Machine-learned estimates follow: all values approximate what the named method would give, and none is a calculation or measurement. Some random noise has been added.

With the ML-predicted HSE06 functional, the incremental interstitial binding energy for α-germanium containing the O interstitial attached to a vacant site bordered by two Be in substitutional positions (remark: all defects neutral) works out to 3.0 eV.
Checked the ML-predicted HSE06 pair binding energy (neutral pair from neutral constituents, energy cost of separating the pair) for silver on a lattice site neighboring a vanadium interstitial in germanium (Ge) and got 1.5 eV.
Property: binding energy (positive if they attract) (between neutral defects); system: the Li–Nb complex (Li(i)–Nb(Si)) in Si-I; ML-predicted HSE06 value: 1.0 eV.
The ML-predicted HSE06 number for the binding energy (neutral defects, positive = bound) of a substitutional Ag impurity next to a substitutional Zn impurity (Ag(Ge)–Zn(Ge)) in diamond-cubic Ge is 0.99 eV.
Method: ML-predicted HSE06; property: binding energy (positive if they attract) (between neutral defects); structure: the Be–Ni complex (Be_{Si}–Ni_{Ge}) in zinc-blende SiGe (alloy in an ordered configuration); value: about 0.2 eV.
Entry for a complex of a substitutional P atom and interstitial Zn in Ge: ML-predicted HSE06 pairing energy for neutral pair from neutral constituents (energy cost of separating the pair) = 0.96 eV.
If you need the incremental binding energy (separate cluster and interstitial minus the combined complex, all neutral) for a single Na interstitial attached to a single Ga4V defect in diamond cubic Si (Fd-3m), ML-predicted HSE06 gives 2.14 eV.
The association energy (positive if bound) for neutral pair from neutral constituents for vanadium in an interstitial position next to H on the Ge site in zinc blende Si$_{0.5}$Ge$_{0.5}$ (No. 216, ordered arrangement of the alloy atoms), according to ML-predicted HSE06, is 2.81 eV.
We report the ML-predicted HSE06 incremental interstitial binding energy for diamond cubic Si (Fd-3m) containing interstitial Mo attached to the dopant-decorated vacancy C2V (remark: all defects neutral) as 3.5 eV.
